Neural-network predictions for real and hypothetical materials.

With ML-evGW0, we obtain for BiMgS2I (C2/m) an estimated band gap of 3.10 eV.
Calculations on Ti12FeCo6Ni7Rh14 (P3m1) with ML-HSE06 hybrid DFT yield an estimated band gap of 0.00 eV.
Calculations on TaNiRuGe (F-43m) with ML-HSE06 hybrid DFT yield an estimated band gap of 0.00 eV.
Calculations on Li₄WO₅ (P-1) with ML-HSE06 hybrid DFT yield an estimated band gap of 5.07 eV.
With ML-HSE06 hybrid DFT, we obtain for TaVCrAg₂S₆ (Imma) an estimated band gap of 0.83 eV.
Calculations on BaNi₂Ge (Ama2) with ML-HSE06 hybrid DFT yield an estimated band gap of 0.00 eV.
With ML-HSE06 hybrid DFT, we obtain for Ca₃SnF₂ (R-3m) an estimated band gap of 1.09 eV.
Calculations on Zr₃Ta₂Ga₂Si (Cmcm) with ML-HSE06 hybrid DFT yield an estimated band gap of 0.00 eV.
With ML-HSE06 hybrid DFT, we obtain for GaCoAgAsO₆ (P-1) an estimated band gap of 2.95 eV.
Calculations on Cd₃In₂Te₆ (R3) with ML-HSE06 hybrid DFT yield an estimated band gap of 1.54 eV.
With ML-HSE06 hybrid DFT, we obtain for Li₂TcH₉ (Cm) an estimated band gap of 5.24 eV.
Calculations on ordered Cd₀.₇₅Mg₀.₂₅Te (Cmmm) with ML-HSEsol yield an estimated band gap of 0.26 eV.
With ML-HSE06 hybrid DFT, we obtain for Na₃K₈S₆Cl₃ (C222₁) an estimated band gap of 2.67 eV.
With ML-HSE06 hybrid DFT, we obtain for Ge₂₀H₁₃ClO₂S (P-1) an estimated band gap of 1.73 eV.
With ML-HSE06 hybrid DFT, we obtain for H2PtFeO4 (P2/m) an estimated band gap of 2.19 eV.
Calculations on CsLuBeSe₃ (Cmcm) with ML-HSE06 hybrid DFT yield an estimated band gap of 3.06 eV.
With ML-GW (G0W0 from r2SCAN), we obtain for K4Ti5O12 (Cm) an estimated band gap of 4.75 eV.
With ML-HSE06 hybrid DFT, we obtain for CdZnGeS4 (I-4) an estimated band gap of 3.19 eV.
With ML-HSE06 hybrid DFT, we obtain for Zn₂₄H₂₈Co₂ (P-1) an estimated band gap of 0.43 eV.
With ML-HSE06 with spin-orbit coupling, we obtain for Zn₂Sn₂P₃As (C2) an estimated band gap of 1.34 eV.
With ML-HSE06 hybrid DFT, we obtain for Mg₂ScCrSi₉O₁₇ (R3m) an estimated band gap of 2.55 eV.
Calculations on BeZnAgTe₂ (R3m) with ML-HSE06 hybrid DFT yield an estimated band gap of 0.96 eV.
With ML-HSE06 hybrid DFT, we obtain for PdZr₆Si₆ (Cmm2) an estimated band gap of 0.00 eV.
With ML-HSE06 hybrid DFT, we obtain for CrTaN₂ (Pnma) an estimated band gap of 0.00 eV.